Calculated results with some random noise added

| compound | space group | case | method | remark | result |
|---|---|---|---|---|---|
| BAs | F-43m | Cu migration by the interstitial mechanism, zinc-blende, charge +1 | approximate DFT-r2SCAN | - | migration barrier in all three dimensions 1.19 eV |
| elemental silicon | - | single vacancy next to lithium in an interstitial position (V_Si–Liᵢ) | approximate DFT-HSE06 | the atom fills the vacancy | (0/−1) charge transition level above the VBM 0.19 eV |
| magnesium monoxide | - | interstitial antimony (Sbᵢ) diffusion, singly negative | approximate DFT-HSE06 | - | migration barrier in all three dimensions 0.36 eV |
| monoclinic ZrO2 | P21/c | Al on Zr's site next to Ge on Zr's site | approximate DFT-HSE06 | - | (0/−1) charge transition level above the VBM 0.96 eV |